# ML estimates for possibly hypothetical materials (not simulated directly)

| compound | symmetry | system | theory | close anti-site pair energy [eV] |
|---|---|---|---|---|
| Cr₄Ge₅Sc₂ | Ibam | scandium–germanium anti-site defect pair, charge: 0 | ML-r²SCAN | 2.15 |
| CdO₆SrTi₂ | C2/c | titanium–cadmium anti-site defect pair, charge: 0 | ML-r²SCAN | 1.42 |
| AlMo₃Se₃ | Fd3̄m | aluminum–molybdenum anti-site defect pair, charge: 0 | ML-r2SCAN+rVV10 | 2.59 |
| Ag₁₅As₆Fr₁₅Sb₄ | R3 | francium–silver anti-site defect pair, charge: 0 | ML-r²SCAN | 1.32 |
| Sc2Ir5AlB2 | Cmmm | Sc and Ir on each other's sites, charge: 0 | ML-r²SCAN | 3.76 |
| Cs₉Ho₆In₉Pt₄ | Pnma | indium–platinum anti-site defect pair, charge: 0 | ML-r²SCAN | 1.06 |
| MgPbS₃ | Pnma | lead–magnesium anti-site defect pair, charge: 0 | ML-r2SCAN+rVV10 | 0.90 |
| As2S | P-3m1 | As and S on each other's sites, charge: 0 | ML-r2SCAN+rVV10 | 0.65 |
| Ge₆MoV₂ | C222 | germanium–vanadium anti-site defect pair, charge: 0 | ML-r²SCAN | 2.87 |
| O₅V₂ | Cc | oxygen–vanadium anti-site defect pair, charge: 0 | ML-r²SCAN | 5.57 |
| Cd₇Ru₃Ta₅Zr₇ | R3 | cadmium–zirconium anti-site defect pair, charge: 0 | ML-r²SCAN | 0.75 |
| PtSi₃ | Cmce | platinum–silicon anti-site defect pair, charge: 0 | ML-r²SCAN | 1.70 |
| Ca5Ga6O14 | Cmc21 | Ga and Ca on each other's sites, charge: 0 | ML-r²SCAN | 2.05 |
| B₃Ru₇ | P6₃mc | boron–ruthenium anti-site defect pair, charge: 0 | ML-r²SCAN | 4.22 |
| CdGeTe₄Tl₂ | I4̄2m | tellurium–thallium anti-site defect pair, charge: 0 | ML-r2SCAN+rVV10 | 1.93 |
| BeHg₂Se₃ | Cc | beryllium–mercury anti-site defect pair, charge: 0 | ML-r2SCAN+rVV10 | 0.22 |
| NiGe | P213 | Ge and Ni on each other's sites, charge: 0 | ML-r²SCAN | 1.63 |
| Ca₂O₅Te | P2₁/c | calcium–tellurium anti-site defect pair, charge: 0 | ML-r²SCAN | 4.94 |
| YMg4Pt5 | P4/mmm | Y and Pt on each other's sites, charge: 0 | ML-r²SCAN | 3.38 |
| OsSn | P6₃/mmc | osmium–tin anti-site defect pair, charge: 0 | ML-r²SCAN | 2.68 |
| Co₃O₈Sb₂ | Cmce | cobalt–antimony anti-site defect pair, charge: 0 | ML-r²SCAN | 2.15 |
| MnPS3 | C2/m | P and S on each other's sites, charge: 0 | ML-r2SCAN+rVV10 | 3.66 |
| Au₄Ga₄In₃ | Immm | gallium–gold anti-site defect pair, charge: 0 | ML-r²SCAN | 0.38 |
| CoRhSn₂Sr | P4/nmm | cobalt–rhodium anti-site defect pair, charge: 0 | ML-r²SCAN | 0.31 |
| P₇Rh | P6̄m2 | rhodium–phosphorus anti-site defect pair, charge: 0 | ML-r²SCAN | 2.78 |
| Bi3S4 | R-3m | Bi and S on each other's sites, charge: 0 | ML-r2SCAN+rVV10 | 0.27 |
| Cu₂Ge | P6̄2m | copper–germanium anti-site defect pair, charge: 0 | ML-r²SCAN | 0.52 |
| GeMnS₃ | C2/m | germanium–sulfur anti-site defect pair, charge: 0 | ML-r2SCAN+rVV10 | 3.24 |
| Al₆Sn₆Y | P6/mmm | yttrium–tin anti-site defect pair, charge: 0 | ML-r²SCAN | 1.40 |
| Ga₃P₄Tl | I4̄2m | thallium–gallium anti-site defect pair, charge: 0 | ML-r²SCAN | 0.32 |
| Nb14IrPt | Cmmm | Nb and Pt on each other's sites, charge: 0 | ML-r²SCAN | 0.28 |
| GeHf₃O₈ | P1̄ | hafnium–germanium anti-site defect pair, charge: 0 | ML-r²SCAN | 0.43 |